Estimates for ideal, clean interfaces

a film of tetragonal TiAlN2(001) [rock salt (100)] on tetragonal NbP(101) was studied in estimated r2SCAN+rVV10, where its work of separation equals 2.1 J/m².
Within estimated r2SCAN+rVV10, AgMg(110) in contact with NiSi2(110) (fluorite structure) (remark: this method has passed no lab check, and failed one on pairs that react) is found to have a work of separation of 2 J/m².
Within estimated r2SCAN+rVV10, Ce(001) on Mo2N(001) (anti-anatase structure) (remark: this method has passed no lab check, and failed one on pairs that react) is found to have a work of separation of 3.1 J/m².
a film of tetragonal CuAl2(110) on hexagonal CaAgAs(10-10) was studied in estimated r2SCAN+rVV10 (remark: this method failed a lab check: work of separation), where its work of separation equals 1.9 J/m².
Within estimated r2SCAN+rVV10, Zn(0001) in contact with LiYF4(112) (scheelite structure) (remark: this method failed a lab check: a work of adhesion's change between two substrates) is found to have a work of separation of 0.3 J/m².
Within estimated r2SCAN+rVV10, a film of orthorhombic PtF4(110) on antifluorite Li2O(111) is found to have a work of separation of 1.2 J/m².
P42/mnm IrO2(110) on Pnma Ru2Si(010) was studied in estimated r2SCAN+rVV10, where its work of separation equals 2.9 J/m².
Within estimated r2SCAN+rVV10, a film of η′-Cu6Sn5(100) on orthorhombic Sb2Se3(100) (remark: this method failed a lab check: work of separation) is found to have a work of separation of 0.5 J/m².
Within estimated r2SCAN+rVV10, a film of bcc Na(100) on cubic YPd3(110) is found to have a work of separation of 1.8 J/m².
a film of tetragonal Hf3Te2(001) on trigonal SrZn2P2(10-11) was studied in estimated r2SCAN+rVV10 (remark: this method failed a lab check: work of separation), where its work of separation equals 0.4 J/m².
a film of cubic BaF2(111) on orthorhombic Ta3N5(001) was studied in estimated r2SCAN+rVV10, where its work of separation equals 1.2 J/m².
Within estimated r2SCAN+rVV10, a film of rhombohedral As(0001) on TiSi2(010) (Fddd) is found to have a work of separation of 0.9 J/m².
a film of rhombohedral Bi4Se3(0001) on cubic RuAl(111) was studied in estimated r2SCAN+rVV10, where its work of separation equals 2.6 J/m².
P4/mmm TaRu(110) on Fm-3m NaBr(110) was studied in estimated r2SCAN+rVV10 (remark: this method failed a lab check: work of separation), where its work of separation equals 0.7 J/m².
Pm-3m TbZn(110) on Fm-3m ThN(100) was studied in estimated r2SCAN+rVV10, where its work of separation equals 2 J/m².
a film of cubic ScSe(100) on matlockite-type PbBrF(001) was studied in estimated r2SCAN+rVV10 (remark: this method failed a lab check: work of separation), where its work of separation equals 0.3 J/m².